Rough figures, taken from calculations and perturbed at random

## wurtzite GaN (space group P63mc), As on N's site next to Be on Ga's site
approximate HSE06 results
remark: As_N–Be_Ga can rearrange into a lower defect
transition level above valence band (+1/0): 0.58 eV

## ferroelectric orthorhombic HfO2, nitrogen–scandium defect pair (N_O–Sc_Hf)
approximate HSE06 results
transition level below conduction band (+1/0): 4.25 eV